Surrogate-model predictions

{"formula": "α2-Ti3Al(0001) grown on B27-TiB(101)", "xc": "estimated r2SCAN+rVV10", "W_sep [J m-2]": 4.57}
{"formula": "tetragonal Ir3Si(001) grown on orthorhombic LiC(011)", "xc": "estimated r2SCAN+rVV10", "remark": "this method failed a lab check: work of separation", "W_sep [J m-2]": 2.59}
{"formula": "hexagonal LiPd(10-11) grown on monoclinic Nb6C5(11-1)", "xc": "estimated r2SCAN+rVV10", "W_sep [J m-2]": 2.61}
{"formula": "cubic PrB6(111) grown on hexagonal Ti(10-11)", "xc": "estimated r2SCAN+rVV10", "W_sep [J m-2]": 3.77}
{"formula": "marcasite-type CuSe2(010) grown on orthorhombic Sr3GeO(010)", "xc": "estimated r2SCAN+rVV10", "remark": "this method failed a lab check: work of separation", "W_sep [J m-2]": 1.67}
{"formula": "Pd(001) on Mg-ended MgB2(0001) (aluminium diboride structure)", "xc": "estimated r2SCAN+rVV10", "remark": "this method has passed no lab check, and failed one on pairs that react", "W_sep [J m-2]": 4.27}
{"formula": "hexagonal Ru(0001) grown on tetragonal BaTiO3(210)", "xc": "estimated r2SCAN+rVV10", "remark": "this method failed a lab check: work of separation", "W_sep [J m-2]": 1.56}
{"formula": "tetragonal Nb3B2(110) grown on α-W(110)", "xc": "estimated r2SCAN+rVV10", "W_sep [J m-2]": 6.98}
{"formula": "Os(0001) on PbF2(111) (fluorite structure)", "xc": "estimated r2SCAN+rVV10", "remark": "this method failed a lab check: a work of adhesion's change between two substrates", "W_sep [J m-2]": 1.04}
{"formula": "tetragonal AlInP2(100) [zincblende (110)] grown on orthorhombic PbZrO3(100)", "xc": "estimated r2SCAN+rVV10", "W_sep [J m-2]": 1.08}
{"formula": "cubic Ge(111) grown on trigonal CaMg2Bi2(0001)", "xc": "estimated r2SCAN+rVV10", "W_sep [J m-2]": 1.16}
{"formula": "orthorhombic Pd3Te2(010) grown on AlB2-type YbSi2(10-11)", "xc": "estimated r2SCAN+rVV10", "W_sep [J m-2]": 2.06}
{"formula": "cubic Ar(111) grown on tetragonal Cu2CdSiTe4(001)", "xc": "estimated r2SCAN+rVV10", "W_sep [J m-2]": 0.14}
{"formula": "α-Al(111) grown on B2 YAg(111)", "xc": "estimated r2SCAN+rVV10", "W_sep [J m-2]": 2.15}
{"formula": "cubic ZnS(100) grown on tetragonal Ga2AsP(112) [zincblende (110)]", "xc": "estimated r2SCAN+rVV10", "W_sep [J m-2]": 1.02}
{"formula": "Pm-3m LaPd3(111) on P63/mmc Hf3Al3C5(0001)", "xc": "estimated r2SCAN+rVV10", "W_sep [J m-2]": 3.1}
{"formula": "P63/mmc Re(10-10) on P63/mmc LaSeF(10-10)", "xc": "estimated r2SCAN+rVV10", "remark": "this method failed a lab check: work of separation", "W_sep [J m-2]": 0.6}
{"formula": "I4/mmm Sr4P2O(101) on P63/mmc BaNiO3(10-10)", "xc": "estimated r2SCAN+rVV10", "W_sep [J m-2]": 1.31}
{"formula": "cubic Ir3Ge7(110) grown on cubic RuAl(110)", "xc": "estimated r2SCAN+rVV10", "W_sep [J m-2]": 3.71}
{"formula": "rhombohedral Bi4Se3(0001) grown on trigonal AgScSe2(10-12)", "xc": "estimated r2SCAN+rVV10", "remark": "this method failed a lab check: work of separation", "W_sep [J m-2]": 0.42}
{"formula": "ferroelectric orthorhombic ZrO2(100) grown on rhombohedral MnTiO3(10-14)", "xc": "estimated r2SCAN+rVV10", "W_sep [J m-2]": 1.85}
{"formula": "hexagonal Be(0001) grown on cubic ScPtSb(110)", "xc": "estimated r2SCAN+rVV10", "remark": "this method failed a lab check: work of separation", "W_sep [J m-2]": 2.12}
{"formula": "hexagonal Hf5Si3(10-10) grown on cubic Rb2S(110)", "xc": "estimated r2SCAN+rVV10", "remark": "this method failed a lab check: work of separation", "W_sep [J m-2]": 1.22}
{"formula": "TiAl(101)/ζ-Fe2N-type Mo2C(101) interface", "xc": "estimated r2SCAN+rVV10", "remark": "this method has passed no lab check, and failed one on pairs that react", "W_sep [J m-2]": 4.27}
{"formula": "α-V3S(110) grown on tetragonal CoPt(100)", "xc": "estimated r2SCAN+rVV10", "W_sep [J m-2]": 3.88}
{"formula": "tetragonal V8N(100) grown on cubic Ge(100)", "xc": "estimated r2SCAN+rVV10", "remark": "this method failed a lab check: work of separation", "W_sep [J m-2]": 3.71}
{"formula": "tetragonal PdHg(101) grown on B1 KI(110)", "xc": "estimated r2SCAN+rVV10", "remark": "this method failed a lab check: work of separation", "W_sep [J m-2]": 0.54}
{"formula": "Pa-3 RuTe2(100) on Pnma YF3(010)", "xc": "estimated r2SCAN+rVV10", "W_sep [J m-2]": 0.25}
{"formula": "cubic Ir(110) grown on α-Ti2Se(010)", "xc": "estimated r2SCAN+rVV10", "W_sep [J m-2]": 5.13}
{"formula": "hexagonal ScTe(10-11) grown on tetragonal V3B2(100)", "xc": "estimated r2SCAN+rVV10", "W_sep [J m-2]": 2.94}
{"formula": "MoSi2-type TaNi2(001) grown on hexagonal Ta3AlC2(0001)", "xc": "estimated r2SCAN+rVV10", "W_sep [J m-2]": 5.25}
{"formula": "cubic LaNi2(111) grown on α-Ta(111)", "xc": "estimated r2SCAN+rVV10", "W_sep [J m-2]": 3.42}